Values estimated by a neural network for real and hypothetical materials (not simulated directly)

amorphous Ge19Al4Se77; ML-r²SCAN+D3 (remark: a learned potential made the glass); estimated electronic gap not counting tail states 1.7 eV
V₃RuW₈ in No. 123, (100)-oriented surface; ML-DFT-LDA; work function φ 4.6 eV